At the ML-DD-RSH-CAM level, an Al-on-Zn substitution (Al_Zn) in SrZn2O3 [Immm, orthorhombic] (remark: further charges may be stable) shows a trap level Et − Ev (+1/0) of 4.40 eV. At the ML-HSE06+SOC level, In0.0625Al0.4375Ga0.5N/Al0.6875Ga0.3125N on GaN(0001) (remark: this method failed a lab check) shows a band offset VBM(In0.0625Al0.4375Ga0.5N) − VBM(Al0.6875Ga0.3125N) of 0.16 eV. According to ML-RPBE, the (001) surface of Ni6SnSi [P4/mmm] has a RPBE ΔE_ads(*S) of -2.21 eV. According to ML-r²SCAN+rVV10, P(010) [Cmce] grown on TiW(100) [Fd-3m] [bcc (100)] (remark: this method failed a lab check) has a work of separation per unit area of 3.22 J m-2. At the ML-DFT-r2SCAN level, the (102) face of potassium hexafluoroniobate(V) [P4_2/mcm, tetragonal] shows a γ_surf of 0.13 J m-2. At the ML-r²SCAN+rVV10 level, RuP2(010) [Pnnm] grown on BaTe3(100) [P-42_1m] (remark: this method failed a lab check) shows a work of separation per unit area of 1.09 J m-2. According to ML-DFT-r2SCAN, ScZnSn [Pnma, orthorhombic] has a bulk modulus B of 78 GPa. At the ML-DFT-HSE06 level, dialuminum triselenide (111) [C2, monoclinic] (from the bulk band edges) shows an IP of 6.44 eV. According to ML-DFT-PBEsol, KLa2Au4 (001) [I4/mmm, tetragonal] has a γ_surf of 0.30 J m-2. At the ML-r²SCAN+rVV10 level, non-crystalline Al2O3/P2O5-doped SiO2 (6.2 mol% Al2O3 and 6.2 mol% P2O5) (remark: a learned potential made the glass) shows a ΔEf of -2.91 eV per atom. At the ML-GW (G0W0 from r²SCAN) level, Cu2SiS3 [C2, monoclinic] shows an estimated electronic band gap of 1.86 eV. At the ML-DFT-r2SCAN level, the (10-10) surface of LaMg5Zn2 [P3] shows a γ_surf of 0.88 J m-2. According to ML-r²SCAN on a learned potential's paths, H migration by the vacancy mechanism in Ac7GdH8O8 [P-1] (charge: 2, path: the easiest) has an E_mig of 1.04 eV. At the ML-r²SCAN0 level, NaRaTiNbO6 [P2_1/c, monoclinic] shows a static dielectric constant ε0 of 71. At the ML-HSE06+SOC level, an AlxGa1−xN (x = 0.1875)/InxGa1−xN (x = 0.1875) heterostructure, (0001) orientation, at the in-plane lattice constant of GaN (remark: this method failed a lab check) shows a band offset CBM(In0.1875Ga0.8125N) − CBM(Al0.1875Ga0.8125N) of -0.74 eV. At the ML-DFT-r2SCAN level, Pd2HfGa [Pmmn] shows a plasma frequency of 3.99 eV. At the ML-RPBE level, In2AsSe (210) [P4/mmm, tetragonal] shows an energy of adsorption of OH (GGA-RPBE) of 0.33 eV. At the ML-r²SCAN+rVV10 level, I-42d MgGeAs2(100) on Ibam SiS2(010) (remark: this method failed a lab check) shows a work of separation per unit area of 0.18 J m-2. At the ML-DFT-r2SCAN level, the (010) surface of LaY3Pd2 [Pmc21] shows a vacuum work function of 2.89 eV. According to ML-r²SCAN with HSE06 band edges, Ca on In's site in CaIn2S4 [Cccm] (in the growth that favours it most) (remark: further charges may be stable) has a defect formation energy with EF halfway between the VBM and CBM of 1.09 eV. According to ML-DFT-r2SCAN, the Ta5Si3/AlGaN2(0001) metal-semiconductor junction has a specific interface energy γi of 2.15 J m-2. According to ML-r²SCAN+rVV10, RbGeH [P4_2/m, tetragonal] (at 300 K) has a lattice thermal conductivity κ_pure of isotopically pure material of 1.71 W/(m K). According to ML-DFT-r2SCAN, Ca3HfAl10Ga3Pt4 [Amm2, orthorhombic] has a plasma frequency of 3.46 eV. At the ML model of a learned potential level, non-crystalline Se51S31Ge12Te6 shows a mass density (ρ) of 3.55 g cm⁻³.